IrTe2 contact to 1L HfS2 | ML-r²SCAN+rVV10 | rigid work of separation: 0.26 J m-2
ZrSiSe contact to 1L PtTe2 | ML-r²SCAN+rVV10 | rigid work of separation: 0.32 J m-2
Al(111) contact to 1L TiS3 | ML-r²SCAN+rVV10 | rigid work of separation: 1.41 J m-2
monolayer PtTe2 on Td-MoTe2 | ML-r²SCAN+rVV10 | rigid work of separation: 0.28 J m-2
monolayer Bi2Se3 on Os(0001) | ML-r²SCAN+rVV10 | rigid work of separation: 2.55 J m-2
Y(10-10) contact to 1L WSSe (S side down) | ML-r²SCAN+rVV10 | rigid work of separation: 2.60 J m-2
monolayer GaTe on Cd(10-10) | ML-r²SCAN+rVV10 | rigid work of separation: 0.32 J m-2
NiSi2(110) contact to 1L α-In2Se3 (octahedral In down) | ML-r²SCAN+rVV10 | rigid work of separation: 0.71 J m-2